Estimates, from a fitted model

# ML-estimated bulk modulus K [GPa]; ML-estimated enthalpy of formation from the elements [eV/atom]; ML-estimated Debye temperature Θ_D [kelvins]; ML-estimated thermal conductivity [W/(cm K)]
LaIrGe 119 -0.90 210 0.040
SbH2 10.2 0.19 180 0.08
CsBeH3 14.9 -0.27 250 0.030
CeC 88 -0.47 290 0.11
AsAg2HO4 56 -0.93 200 0.009
TaPd 210 -0.34 290 0.38
Co3ReBr4N4 24.1 -0.16 180 0.037
Tm1.22Ca3.78Ge4 59 -0.75 300 0.049
ScInO3 181 -2.92 510 0.14
Mo2N3 308 -0.33 630 0.33
CaRu4C12 186 0.15 530 0.15
Cs3SbTe3 10.8 -0.95 100 0.0049
Sr2Sn2Sb2O11 104 -2.24 400 0.055
Ge(Mo3S4)2 85 -0.71 300 0.025
Zn3Pd5 159 -0.51 310 0.78
Zr3SiSe3O5 125 -2.73 360 0.031